Rough figures, taken from calculations and perturbed at random

When C on O's site next to F on O's site in polar orthorhombic HfO2 is calculated with approximate HSE06 (remark: the host may rearrange around C_O–F_O(+5); C_O–F_O(+5) may not be converged), the transition level above valence band (+5/+4) is 2.49 eV.